A fitted model's guesses for real and hypothetical materials:

We ran ML-RPBE on the (310) surface plane of nickel rhodium silicide (Ni30RhSi9) (I4/m) and found that its adsorption energy of N by RPBE is -0.24 eV. We ran ML-RPBE on the (130) surface plane of hafnium yttrium gallium nitride (Hf2YGaN) (Cmcm) and found that its adsorption energy of S by RPBE is -3.27 eV. We ran ML-RPBE on the (10-1) surface plane of hafnium tin selenide (Hf5SnSe3) (Cm) and found that its adsorption energy of H by RPBE is -0.41 eV. When the (100) surface of CoRh2Se4 (Fd-3m) is calculated with ML-RPBE, the adsorption energy of S by RPBE is 0.10 eV. We ran ML-RPBE on the (11-1) surface plane of titanium ruthenium oxide (TiRuO4) (P2_1/c) and found that its adsorption energy of HCOO by RPBE is -0.81 eV. We ran ML-RPBE on the As3Bi2Se2 (001) surface (C2/m) and found that its adsorption energy of H by RPBE is 0.46 eV. We ran ML-RPBE on the (001) surface plane of cobalt aluminum oxide (CoAlO3) (P4_2/mnm) and found that its adsorption energy of N by RPBE is 1.95 eV. When the (101) surface plane of potassium scandium telluride (KScTe2) (I4_1/amd) is calculated with an ML model of the study of adsorption in HSE06 (starting from r2SCAN's structures), the adsorption energy of O by HSE06 is 0.60 eV. When the intermetallic Sc5Pd4Al (111) surface (P4/mmm) is calculated with an ML model of the study of adsorption in HSE06 (starting from r2SCAN's structures), the adsorption energy of H by HSE06 is -0.82 eV. We ran ML-RPBE on the (001) surface of Rh5AgPt6 (Pmmm) and found that its adsorption energy of H by RPBE is -0.26 eV. We ran ML-RPBE on the (160) surface plane of zirconium tantalum silicide (Zr2Ta3Si4) (Amm2) and found that its adsorption energy of H by RPBE is -0.92 eV. We ran an ML model of the study of adsorption in HSE06 (starting from r2SCAN+rVV10's structures) on the intermetallic Ca2AgPt2 (112) surface (Immm) and found that its adsorption energy of H by HSE06 is -0.53 eV. We ran ML-r2SCAN meta-GGA on the (0001) surface plane of barium strontium aluminum germanide (Ba4SrAl5Ge) (P-6m2) and found that its adsorption energy of NH3 by r2SCAN is -0.66 eV. When the (100) surface of TaGa2Re (Pmma) is calculated with an ML model of the study of adsorption in HSE06 (starting from r2SCAN's structures), the adsorption energy of CO by HSE06 is -1.66 eV. We ran ML-RPBE on the (001) surface plane of potassium cesium selenide (KCs2Se3) (P2_1/m) and found that its adsorption energy of H by RPBE is 0.33 eV. When the (110) surface plane of cobalt rhodium germanide (Co2RhGe) (Fm-3m) is calculated with ML-RPBE, the adsorption energy of N by RPBE is -0.13 eV. We ran ML-RPBE on the (211) surface of Sc3SnB (Pm-3m) and found that its adsorption energy of O by RPBE is -3.21 eV. We ran ML-RPBE on the (001) surface plane of niobium tantalum boride (NbTa3B4) (Pmm2) and found that its adsorption energy of OOH by RPBE is 1.97 eV. When the MgAg2GeTe4 (110) surface (I-4) is calculated with an ML model of the study of adsorption in HSE06 (starting from r2SCAN+rVV10's structures), the adsorption energy of O by HSE06 is 1.02 eV. When the intermetallic PtCuCe2 (001) surface (Pmmn) is calculated with ML-RPBE, the adsorption energy of H by RPBE is -0.39 eV. When the HgHfLi7B7O17 (110) surface (Cmc2_1) is calculated with an ML model of the study of adsorption in HSE06+D4 (starting from r2SCAN's structures), the adsorption energy of F by HSE06+D4 is 1.12 eV. We ran an ML model of the study of adsorption in HSE06 (starting from r2SCAN's structures) on the (110) surface of Ti4CGe (C2/m) and found that its adsorption energy of N by HSE06 is -2.69 eV. When the Pb10Ti5Zr3C2S12O18 (010) surface (Cm) is calculated with an ML model of the study of adsorption in HSE06+D4 (starting from r2SCAN's structures), the adsorption energy of H by HSE06+D4 is -0.46 eV. When the intermetallic CuAuSn (105) surface (I4/mmm) is calculated with ML-BEEF-vdW, on RPBE's structures, the adsorption energy of H by BEEF-vdW is 0.15 eV.